Estimated by a model fitted to DFT

Formula	Functional	Remark	Work of separation [J m-2]
ScBO3 (10-14) on top of SiO2 (100) (I-42d)	surrogate r²SCAN+rVV10	-	2.3
Re (0001) deposited on Sb2O3 (100) (valentinite type)	surrogate r²SCAN+rVV10	this method failed a lab check: a work of adhesion's change between two substrates	0.7
MgAu (110) on top of BeF2 (10-11)	surrogate r²SCAN+rVV10	this method failed a lab check: work of separation	0.7
Y (0001) deposited on Ta2Si (112) (CuAl2 type)	surrogate r²SCAN+rVV10	this method has passed no lab check, and failed one on pairs that react	3.2
TiSi2 (021) (Cmcm) on top of Nb (110)	surrogate r²SCAN+rVV10	-	3.9
Cu3Al (100) on top of bcc W (111)	surrogate r²SCAN+rVV10	-	3.8
ZrSe2 (0001) on top of ScAlO3 (110)	surrogate r²SCAN+rVV10	-	0.3
Fd-3m HfW2(111) on R-3 In6WO12(0001)	surrogate r²SCAN+rVV10	this method failed a lab check: work of separation	3.4
MgGeAs2 (110) on top of ThNiSn (110)	surrogate r²SCAN+rVV10	-	1.7
AlB2-type YSi2 (10-11) on top of WP2 (111)	surrogate r²SCAN+rVV10	-	2.1
YZn (100) on top of GaP (100)	surrogate r²SCAN+rVV10	this method failed a lab check: work of separation	3.4
NbTe2 (20-1) on top of Ni (110)	surrogate r²SCAN+rVV10	-	1.8
Os (0001) deposited on YAlO3 (100) (orthorhombic perovskite type)	surrogate r²SCAN+rVV10	this method failed a lab check: a work of adhesion's change between two substrates	1.4
MgAu (110) on top of LaScO3 (100)	surrogate r²SCAN+rVV10	this method failed a lab check: work of separation	1.3
SrZn2P2 (0001) on top of CaI2 (0001)	surrogate r²SCAN+rVV10	-	0.2
Cr (110) on top of Ta (100)	surrogate r²SCAN+rVV10	-	3.8
ScPt (111) on top of CaO (100)	surrogate r²SCAN+rVV10	this method failed a lab check: work of separation	1.1
Os (10-10) on top of LaBi (100)	surrogate r²SCAN+rVV10	-	2.5
ZnCr2O4 (100) on top of Bi2O2Te (103)	surrogate r²SCAN+rVV10	-	1.5
P6/mmm SrAg5(10-10) on Cmcm SnSe(111)	surrogate r²SCAN+rVV10	this method failed a lab check: work of separation	1.3
Ta2N (0001) on top of W2C (010)	surrogate r²SCAN+rVV10	-	6
Ta (110) on top of KSnAs (10-10)	surrogate r²SCAN+rVV10	this method failed a lab check: work of separation	2.1
I-42m V3S(110) on I41/amd YSi2(101)	surrogate r²SCAN+rVV10	-	2.4
hexagonal NbN (10-11) on top of LaZn5 (10-10)	surrogate r²SCAN+rVV10	-	2.7